## AgNi2RuF8 (space group P-1)
ML-r²SCAN shifted to the HSE06 gap results
refractive index at 589 nm: 1.8

## Cs2ZrMo3O12 (space group C2/c)
ML-r²SCAN shifted to the HSE06 gap results
refractive index at 589 nm: 1.9

## Fr2CeI2F4 (space group I4/mmm)
ML-r²SCAN+rVV10 shifted to the HSE06 gap results
refractive index at 589 nm: 1.9

## Rb2BiF5 (space group Pnma)
ML-r²SCAN shifted to the HSE06 gap results
refractive index at 589 nm: 1.6

## Rb2Li2PaS4 (space group C2/m)
ML-r²SCAN+rVV10 shifted to the HSE06 gap results
refractive index at 589 nm: 2.1

## LiMgAlO3 (space group Imm2)
ML-r²SCAN shifted to the HSE06 gap results
refractive index at 589 nm: 1.7

## AgAlGeTe4 (space group I-4)
ML-r²SCAN+rVV10 shifted to the HSE06 gap results
refractive index at 589 nm: 3.9

## Pb2UCl8 (space group C2/m)
ML-r²SCAN+rVV10 shifted to the HSE06 gap results
refractive index at 589 nm: 1.9

## Li5CoCl8 (space group I-4)
ML-r²SCAN+U shifted to the HSE06 gap results
refractive index at 589 nm: 1.9

## Ca6Mg7H26 (space group C2/m)
ML-r²SCAN shifted to the HSE06 gap results
refractive index at 589 nm: 2.0

## Cs3K2AuBi2 (space group R-3m)
ML-r²SCAN+rVV10 shifted to the HSE06 gap results
refractive index at 589 nm: 3.9

## Ge10H12BrLaO2 (space group P21)
ML-r²SCAN+rVV10 shifted to the HSE06 gap results
refractive index at 589 nm: 2.6

## Ba3AlAs3 (space group Cmce)
ML-r²SCAN+rVV10 shifted to the HSE06 gap results
refractive index at 589 nm: 3.4

## KLu(SO4)2 (space group P-1)
ML-r²SCAN shifted to the HSE06 gap results
refractive index at 589 nm: 1.6

## Ba2MnF6 (space group P-3)
ML-r²SCAN+U shifted to the HSE06 gap results
refractive index at 589 nm: 1.6

## CuAuAl2O4 (space group P-6m2)
ML-r²SCAN shifted to the HSE06 gap results
refractive index at 589 nm: 2.7

## C18H18N2S2 (space group P21/c)
ML-r²SCAN+rVV10 shifted to the HSE06 gap results
refractive index at 589 nm: 1.9

## RbCsLiCl3 (space group P21/m)
ML-r²SCAN+rVV10 shifted to the HSE06 gap results
refractive index at 589 nm: 1.6

## Sr3FeF9 (space group Pnma)
ML-r²SCAN+U shifted to the HSE06 gap results
refractive index at 589 nm: 1.5

## Ga7Te10 (space group R32)
ML-r²SCAN+rVV10 shifted to the HSE06 gap results
refractive index at 589 nm: 3.5

## Mg4Si7O18 (space group Cccm)
ML-r²SCAN shifted to the HSE06 gap results
refractive index at 589 nm: 1.5

## AgZn2GaSe4 (space group Cm)
ML-r²SCAN+rVV10 shifted to the HSE06 gap results
refractive index at 589 nm: 2.8

## C6H4I2N2Mg (space group Pnma)
ML-r²SCAN+rVV10 shifted to the HSE06 gap results
refractive index at 589 nm: 1.9

## C14H12Ag2N2O4 (space group C2/c)
ML-r²SCAN+rVV10 shifted to the HSE06 gap results
refractive index at 589 nm: 1.9

## SrTiO3 (space group C2/m)
ML-r²SCAN+rVV10 shifted to the HSE06 gap results
refractive index at 589 nm: 2.0

## CaTm2MgP2H4 (space group Cmcm)
ML-r²SCAN shifted to the HSE06 gap results
refractive index at 589 nm: 3.4

## Rb2(O2)Br (space group C2/m)
ML-r²SCAN+rVV10 shifted to the HSE06 gap results
refractive index at 589 nm: 1.6

## RbTlTcF6 (space group P21)
ML-r²SCAN shifted to the HSE06 gap results
refractive index at 589 nm: 1.6

## BiZrNbO6 (space group Aem2)
ML-r²SCAN shifted to the HSE06 gap with spin–orbit coupling results
refractive index at 589 nm: 2.4

## Ag2PdSc2O6 (space group C2/m)
ML-r²SCAN+U shifted to the HSE06 gap results
refractive index at 589 nm: 2.5

## KAt2 (space group I4/mmm)
ML-r²SCAN+rVV10 shifted to the HSE06 gap results
refractive index at 589 nm: 2.8

## BaGeN2 (space group C2/c)
ML-r²SCAN shifted to the HSE06 gap results
refractive index at 589 nm: 2.3